Surrogate-model predictions

SrBi₂O₄(100) grown on BaSnF₆(01-12)
functional: surrogate r²SCAN+rVV10
work of separation per unit area: 0.27 J m-2

I4/mmm CaO2(001) on Pm-3m K3OI(100)
functional: surrogate r²SCAN+rVV10
work of separation per unit area: 0.81 J m-2

Mo₅Si₃(101) grown on Ta(110)
functional: surrogate r²SCAN+rVV10
work of separation per unit area: 4.72 J m-2

Cu(100) grown on Bi₂Ir₂O₇(110)
functional: surrogate r²SCAN+rVV10
work of separation per unit area: 2.27 J m-2

ZrSi₂(001) grown on Bi₄Se₃(0001)
functional: surrogate r²SCAN+rVV10
work of separation per unit area: 0.7 J m-2

CuPd(110) in contact with NiSi₂(110)
functional: surrogate r²SCAN+rVV10
remark: this method has passed no lab check, and failed one on pairs that react
interface separation energy: 3.66 J m-2

ferroelectric orthorhombic HfO₂(100) grown on Ba₂OTe(001)
functional: surrogate r²SCAN+rVV10
work of separation per unit area: 0.86 J m-2

GaP(111)B grown on NaTmS₂(0001)
functional: surrogate r²SCAN+rVV10
work of separation per unit area: 0.9 J m-2

P4/nmm SnO(001) on Fm-3m LaP(100)
functional: surrogate r²SCAN+rVV10
work of separation per unit area: 0.53 J m-2

SrSn₂As₂(0001) grown on hexagonal ZnS(0001)A [4H polytype]
functional: surrogate r²SCAN+rVV10
remark: this method failed a lab check: work of separation
work of separation per unit area: 0.66 J m-2

Im-3m Cs(100) on P4/nmm SnO(001)
functional: surrogate r²SCAN+rVV10
remark: this method failed a lab check: work of separation
work of separation per unit area: 0.31 J m-2

Os(0001) in contact with Ru-terminated RuSi(111)
functional: surrogate r²SCAN+rVV10
remark: this method has passed no lab check, and failed one on pairs that react
interface separation energy: 4.3 J m-2